Surrogate-model predictions

[estimated r2SCAN] WSe2 (P63/mmc), mobile interstitial Te carrying total charge +2, bulk 2H: long-range migration barrier = 1.35 eV
[ML-predicted r2SCAN] Y3Al5O12, interstitial Ta atoms, q = +2, garnet: rate-limiting migration barrier = 1.24 eV
[estimated HSE06] Ge, Ti_Ge-V_Ge pair in charge state +1, diamond-cubic: hopping barrier for long-range diffusion = 1.31 eV
[estimated HSE06] Al2O3 (C2/m), diffusing Se interstitials in charge state +2, θ-phase: energy barrier for diffusion (excluding formation) = 0.71 eV
[ML-predicted r2SCAN] Si3N4 (P63/m), C migration by the interstitial mechanism, β-phase, charge +2: migration enthalpy = 1.08 eV
[estimated HSE06] rhombohedral LaAlO3, interstitial Cr carrying total charge +2: migration barrier = 1.71 eV
[ML-HSE06] monoclinic ZrO2, Ca(Zr) diffusing via V(Zr) in the -6 charge state: migration barrier = 2.52 eV
[ML-estimated HSE06] InGaAs2, mobile interstitial Mn in the +1 charge state, ordered zinc-blende: migration barrier = 0.37 eV